Output of a DFT surrogate for materials that may not exist (not simulated directly).

crystal  space group  system  functional  remark  result
a-Si0.76Sc0.24O1.414N0.31  -  -  an ML model of a learned potential  -  mass per unit volume 2.69 g/cm3
Cs5Na2Co4SbBr20  C2  Na migration by the vacancy mechanism, charge: 1, path: the easiest  ML-r²SCAN+U+rVV10 on a learned potential's paths  -  migration energy ΔEm 0.81 eV
CrCoRh  Cmcm  (130) surface  ML-DFT (r2SCAN)  -  WF 4.51 eV
Ruddlesden-Popper rubidium tetrachlorocadmate  -  -  ML-r²SCAN+rVV10  without LO-TO splitting  ω_max(Γ) 267 cm^-1